| Compound | Space group | System | Functional | Remark | Result |
|---|---|---|---|---|---|
| K6Sr3CeTh2In2As10 | No. 12 | - | ML-r²SCAN+rVV10 | - | CBM effective mass 16.4 m₀ |
| Rb2GdHfO3N | No. 25 | - | ML-r²SCAN+rVV10 | - | shear modulus 56 GPa |
| Tl4Si9Sn3Sb4Te20 | Pbcn | neutral Te vacancy, Te-rich | ML-r²SCAN+rVV10 | - | defect formation energy 1.61 eV |
| KNa2As(111) | No. 225 | - | ML-r²SCAN+rVV10 | - | VBM depth below vacuum 2.03 eV |
| NaAuHfO3 | P21/m | - | ML-DFT (r2SCAN) | - | compression modulus 84 GPa |
| Rb2Y7VGe10 | No. 20 | - | ML-DFT (r2SCAN) | - | electron-phonon resistivity at 300 K 109 uOhm cm |
| ordered Al0.25Ga0.75Sb | No. 215 | neutral missing Al atom, Al-rich chemical potentials | ML-r²SCAN+rVV10 | - | defect formation energy 2.47 eV |
| β-AlGaO3/β-AlInxGa1−xO3 (x = 0.25), pseudomorphic on β-In0.25Ga1.75O3(010) | - | - | an ML model of a dielectric-dependent hybrid with spin–orbit coupling | this method failed a lab check | valence band offset of the first layer with respect to the second layer 0.09 eV |
| C21H48N3NaZn | No. 1 | - | ML-r²SCAN+rVV10 | - | formation enthalpy -0.14 eV/atom |
| non-crystalline Si0.44Al0.35Mg0.21Ox | - | - | ML-r²SCAN with HSE06's shift | a learned potential made the glass; this method failed a lab check | predicted band gap energy by the Tauc method 6.02 eV |
| RhNb3S6 | No. 182 | - | ML-DFT (r2SCAN) | - | formation enthalpy -1.19 eV/atom |
| IrGa(010) | No. 62 | - | ML-DFT (r2SCAN) | - | E_vac − EF 4.73 eV |